Approximate values: calculated results with some random noise added.

The approximate r²SCAN+rVV10 with HSE06 band edges functional places the ΔEv (Mo₀.₇₅W₀.₂₅Te₂ relative to MoSi₂N₄) for 1L-MoSi₂N₄/1L-MoₓW₁₋ₓTe₂ (x = 0.75) (remark: this method failed a lab check: barrier for holes) at 1.02 eV.
Using approximate r²SCAN+rVV10 with HSE06 band edges, we find that the ΔEv (PtTe₂ relative to WSeTe) for WSeTe on PtTe2 (remark: this method failed a lab check: barrier for holes) is about 0.14 eV.
Evaluating the ΔEv (GeH relative to GeSe) for 1L-GeSe/1L-GeH (remark: this method failed a lab check: barrier for holes) with approximate r²SCAN+rVV10 with HSE06 band edges gives -0.04 eV.
The ΔEv (PtSSe relative to InSe) that approximate r²SCAN+rVV10 with HSE06 band edges assigns to 1L-InSe/1L-PtSSe (remark: this method failed a lab check: barrier for holes) is about 0.9 eV.
The approximate r²SCAN+rVV10 with HSE06 band edges number for the ΔEv (PbI₂ relative to GaGeTe) of 1L-GaGeTe/1L-PbI₂ (remark: this method failed a lab check: barrier for holes) is about -1.17 eV.
With exchange and correlation described by approximate r²SCAN+rVV10 with HSE06 band edges, the ΔEv (PbFI relative to GaSe) for 1L-GaSe/1L-PbFI (remark: this method failed a lab check: barrier for holes) is about -0.68 eV.
Based on approximate r²SCAN+rVV10 with HSE06 band edges, the ΔEv (PdS₂ relative to LaOBr) for 1L-LaOBr/1L-PdS₂ (remark: this method failed a lab check: barrier for holes) is estimated at 2.09 eV.
When 1L-phosphorene/1L-TiNBr (remark: unreliable, as it has next to no gap; this method failed a lab check: barrier for holes) is treated with approximate r²SCAN+rVV10 with HSE06 band edges, the ΔEv (TiNBr relative to phosphorene) is -0.83 eV.
The approximate r²SCAN+rVV10 with HSE06 band edges prediction for the ΔEv (PbFI relative to YOI) of 1L-YOI/1L-PbFI (remark: this method failed a lab check: barrier for holes) is 0.02 eV.
